Estimates for ideal, clean interfaces

interface between AgMg (110) and SrO (001); ML-predicted r²SCAN+rVV10 (remark: this method failed a lab check: a work of adhesion's change between two substrates); reversible work per unit area to separate the interface into two free surfaces: 0.7 J/m²
interface between Ag (001) and BaO (110); ML-predicted r²SCAN+rVV10 (remark: this method failed a lab check: a work of adhesion's change between two substrates); reversible work per unit area to separate the interface into two free surfaces: 0.9 J/m²
BaNbO3 (110) (Pm-3m) deposited on NbN (10-10) (P-6m2); ML-predicted r²SCAN+rVV10; work per unit area to separate the interface into two free surfaces: 1.2 J/m²
ErAs (100) (Fm-3m) deposited on Sr3P4 (110) (Fdd2); ML-predicted r²SCAN+rVV10 (remark: this method failed a lab check: work of separation); work per unit area to separate the interface into two free surfaces: 0.9 J/m²
PtGe (011) (Pnma) deposited on ZnAs (001) (Pbca); ML-predicted r²SCAN+rVV10 (remark: this method failed a lab check: work of separation); work per unit area to separate the interface into two free surfaces: 1.3 J/m²
interface between Pd (001) and B-terminated MgB2 (10−14); ML-predicted r²SCAN+rVV10 (remark: this method has passed no lab check, and failed one on pairs that react); reversible work per unit area to separate the interface into two free surfaces: 4 J/m²
AcOCl (001) (P4/nmm) deposited on Mg2NF (101) (I4_1/amd); ML-predicted r²SCAN+rVV10; work per unit area to separate the interface into two free surfaces: 0.4 J/m²
Fm-3m SnF3(100) on P3121 Te(10-10); ML-predicted r²SCAN+rVV10; work per unit area to separate the interface into two free surfaces: 0.2 J/m²